Surrogate-model predictions (not first-principles results):

According to ML-r²SCAN, tetragonal Bi2MgAg4Al3 (space group P-4m2) has an absorptive part of the interband relative permittivity at 0.75 eV of 47.0.
At the ML-r²SCAN level, NbW4 (space group C2/m) shows an absorptive part of the interband relative permittivity at 0.75 eV of 28.7.
According to ML-r²SCAN, hexagonal V2InB (space group P63/mmc) has a N(EF) of 0.443 per eV per atom.
According to ML-r2SCAN+rVV10, Rb2Li2TeSe (space group P4mm) has an ab-plane hole mass of 0.70 m0.
At the ML-r²SCAN level, tetragonal Sr2Pd3AgTe4 (space group P-4m2) shows a L* value of 60.0.
According to ML-HSE06, a Lu interstitial in monoclinic Lu2ZrO5 (space group C2/c) (remark: further charges may be stable) has a (+/0) charge transition level below the CBM of 0.58 eV.
According to ML-r2SCAN+SOC, tetragonal Mg3Y2O5Se (space group P4/mmm) has a conduction-band spin splitting of 0.0 meV.
According to ML-r²SCAN, orthorhombic Zr3PdO (space group Cmcm) has a spectral reflectance R(λ) at 550 nm of 56.6 %.
At the ML-r²SCAN level, monoclinic Nb3ScHf2As6 (space group C2/m) shows a spectral reflectance R(λ) at 550 nm of 45.5 %.
At the ML-r²SCAN level, SrCaNiSn (space group F-43m) shows an opaque-surface solar absorptance α_sol of 49.0 %.
According to ML-r2SCAN+rVV10 and r2SCAN, rhombohedral CuAlZn2Se6 (space group R3) has a strongest infrared line wavenumber of 276 cm⁻¹.
At the ML-r²SCAN level, tetragonal Ba2CaTi8GeAu11 (space group P4/mmm) shows a bulk modulus −V(∂P/∂V) of 91 GPa.
At the ML-r2SCAN+rVV10 level, monoclinic Ba3SiSe4 (space group C2/m) shows a crystal binding energy relative to isolated atoms of 4.62 eV/atom.
According to ML-r²SCAN, cubic Ti6W7Al16 (space group Fm-3m) has a bulk modulus −V(∂P/∂V) of 163 GPa.
According to ML-r²SCAN, rhombohedral Mg3In2B2 (space group R-3m) has a figure of merit ρ0λ of 12.3 ×10⁻¹⁶ Ω m².
According to ML-r2SCAN shifted to the HSE06 gap, monoclinic CaNa2GeF8 (space group P2/m) has a refractive index in the long-wavelength limit of 1.394.